This document contains no calculations or measurements, only machine-learned estimates of what each named method would give. Some random noise has been added.

Entry for a vacancy of O next to Ru on Zn's site in wurtzite ZnO (P63mc): surrogate HSE E$_{bind}$ for neutral pair from neutral constituents (> 0 is attractive) = 0.64 eV.
The association energy (neutral defects, > 0 is attractive) that surrogate HSE assigns to the C-Ta pair ($\mathrm{C_{N}}$–$\mathrm{Ta_{B}}$) in zinc-blende BN is 4.5 eV.
At the surrogate HSE level, the complex binding energy (energy cost of separating the pair) for neutral pair from neutral constituents for a vacancy–silver defect pair (V_N–Ag_Ga) in wurtzite GaN is 4.8 eV.
With the surrogate HSE functional, the binding energy (positive if they attract) (between neutral defects) for the Fe–Br complex (Fe<sub>i</sub>–Br<sub>S</sub>) in 2H-WS<sub>2</sub> works out to -0.1 eV.
With the surrogate HSE functional, the binding energy of the complex for neutral pair from neutral constituents (positive means attraction) for the Bi_O–Cr_i pair in alpha-quartz silica works out to 3.7 eV.
In the case of a vacancy of O next to C on Sc's site in cubic Sc2O3 (Ia-3), the association energy (energy released on pairing) for neutral defects from surrogate HSE is 1.1 eV.
For the binding energy (positive if they attract) (between neutral defects) for Fe_i–Vac_O in Si2N2O (Cmc2_1), the surrogate HSE value is about 3.1 eV.
The binding energy (positive if they attract) (between neutral defects) for the Scᵢ–Liᵢ pair in alpha-alumina, according to surrogate HSE, is -0.4 eV.
Using surrogate HSE, we find that the pair binding energy (neutral pair from neutral constituents, positive if bound) for V(O)-Ag(Al) in θ-Al2O3 (#12) is 6.02 eV.
Method: surrogate HSE; property: association energy for neutral pair from neutral constituents (positive = bound); structure: a defect pair of C on the As site and Pd on the Ga site in gallium(III) arsenide; value: 0.1 eV.
The surrogate HSE prediction for the binding energy E_b (> 0 is attractive) for neutral pair from neutral constituents of the F_N–Au_i pair in boron nitride (BN) (F-43m) is 4.7 eV.
As for Sb on As's site next to interstitial Ag in cubic BAs (F-43m), the binding energy for neutral pair from neutral constituents (positive = bound) with surrogate HSE comes out at 0.1 eV.
The short answer is that the surrogate HSE binding energy of the complex for neutral pair from neutral constituents (positive = bound) for an aluminum substitutional on zinc complexed with a zirconium interstitial defect (Al_{Zn}–Zr_{i}) in cubic zinc telluride is 0.3 eV.
